beryllium platinum selenide BePt2Se4 in P2/m / ML-r2SCAN+rVV10 / shear modulus: 37.2 GPa
barium tin telluride BaSnTe2 in P4/mmm / ML-r2SCAN+rVV10 / shear modulus: 21.7 GPa
CsIn2AlTh3Te3 in Immm / ML-r2SCAN+rVV10 / shear modulus: 20.0 GPa
strontium tin telluride Sr3SnTe4 in P4/mmm / ML-r2SCAN+rVV10 / shear modulus: 23.8 GPa